{"compound": "monoclinic C10H18N8S2", "space_group": "C2/c, monoclinic", "method": "ML-r2SCAN+rVV10", "m_h* [m₀]": 8}
{"compound": "RbLi2AcSb2", "space_group": "P-3m1", "method": "ML-r2SCAN+rVV10", "m_h* [m₀]": 0.5}
{"compound": "monoclinic NaCr2RhO8", "space_group": "P21/c, monoclinic", "method": "ML-r2SCAN", "m_h* [m₀]": 3}
{"compound": "hexagonal CI2N2O12", "space_group": "P63, hexagonal", "method": "ML-r2SCAN+rVV10", "m_h* [m₀]": 8}
{"compound": "triclinic ordered Ba0.6Ca0.4Sb0.7As0.3", "space_group": "P-1, triclinic", "method": "ML-r2SCAN+rVV10", "m_h* [m₀]": 1.0}
{"compound": "tetragonal RaCaNi2F8", "space_group": "I-4m2, tetragonal", "method": "ML-r2SCAN", "m_h* [m₀]": 14}
{"compound": "monoclinic KNiHF2", "space_group": "P21/m, monoclinic", "method": "ML-r2SCAN+rVV10", "m_h* [m₀]": 6}
{"compound": "MgCdO2", "space_group": "Pmmn", "method": "ML-r2SCAN", "m_h* [m₀]": 1.1}
{"compound": "SrNi(SeO4)2", "space_group": "P-1", "method": "ML-r2SCAN", "m_h* [m₀]": 6}
{"compound": "monoclinic Ni5(Se2S5)2(HSeS3)2Cl4", "space_group": "C2/c, monoclinic", "method": "ML-r2SCAN+U", "m_h* [m₀]": 5}
{"compound": "orthorhombic Na2AuCo", "space_group": "Cmcm, orthorhombic", "method": "ML-r2SCAN", "m_h* [m₀]": 1.1}
{"compound": "triclinic InPSe2S2", "space_group": "P1, triclinic", "method": "ML-r2SCAN+rVV10", "m_h* [m₀]": 0.9}
{"compound": "orthorhombic Ti(PO4)(OH)", "space_group": "Cmce, orthorhombic", "method": "ML-r2SCAN+U", "m_h* [m₀]": 2.6}
{"compound": "monoclinic NaTa(AsO4)2", "space_group": "C2/m, monoclinic", "method": "ML-r2SCAN", "m_h* [m₀]": 4}
{"compound": "hexagonal FrCs2RbCr2O8", "space_group": "P63, hexagonal", "method": "ML-r2SCAN", "m_h* [m₀]": 14}
{"compound": "rhombohedral KBO2", "space_group": "R-3c, rhombohedral", "method": "ML-r2SCAN", "m_h* [m₀]": 5}
{"compound": "Ba5H7N3OS2", "space_group": "P-1", "method": "ML-r2SCAN+rVV10", "m_h* [m₀]": 5}
{"compound": "triclinic C11H16ClNO3", "space_group": "P-1, triclinic", "method": "ML-r2SCAN+rVV10", "m_h* [m₀]": 11}
{"compound": "triclinic K2Li2VPBr2O6", "space_group": "P1, triclinic", "method": "ML-r2SCAN", "m_h* [m₀]": 11}
{"compound": "TlBiSeTe", "space_group": "R3m", "method": "ML-r2SCAN+rVV10", "m_h* [m₀]": 0.22}
{"compound": "tetragonal ordered Mg0.5Cd0.25Zn0.25S", "space_group": "I-42m, tetragonal", "method": "ML-r2SCAN", "m_h* [m₀]": 1.3}
{"compound": "cubic Ba2YPaO6", "space_group": "Fm-3m, cubic", "method": "ML-r2SCAN", "m_h* [m₀]": 1.4}
{"compound": "monoclinic ErMgBe2TlCdS6", "space_group": "Cc, monoclinic", "method": "ML-r2SCAN+rVV10", "m_h* [m₀]": 1.2}
{"compound": "triclinic Sr2Cu(AsO4)2", "space_group": "P-1, triclinic", "method": "ML-r2SCAN", "m_h* [m₀]": 14}
{"compound": "monoclinic ordered Cs0.75Rb0.25NbTe1.5S4.5", "space_group": "Cc, monoclinic", "method": "ML-r2SCAN+rVV10", "m_h* [m₀]": 6}
{"compound": "BeSi(AsO4)2", "space_group": "P-4", "method": "ML-r2SCAN", "m_h* [m₀]": 7}
{"compound": "cubic Li3NbTe4", "space_group": "P-43m, cubic", "method": "ML-HSE06 with spin-orbit coupling where it matters, averaged at 300 K, over all directions", "⟨m_h*⟩ (HSE06) [m₀]": 1.0}
{"compound": "Si18H14F4At2N4", "space_group": "C2/m", "method": "ML-r2SCAN+rVV10", "m_h* [m₀]": 1.4}
{"compound": "tetragonal V4Co5Sb5", "space_group": "I-4, tetragonal", "method": "ML-r2SCAN", "m_h* [m₀]": 3.1}
{"compound": "Rb2Cd3Br4Cl4", "space_group": "R-3", "method": "ML-r2SCAN+rVV10", "m_h* [m₀]": 4}
{"compound": "orthorhombic Hf2Ag4H2Pd4O13", "space_group": "Pbam, orthorhombic", "method": "ML-r2SCAN", "m_h* [m₀]": 2.7}
{"compound": "trigonal CaPUO6", "space_group": "P-31c, trigonal", "method": "ML-r2SCAN", "m_h* [m₀]": 27}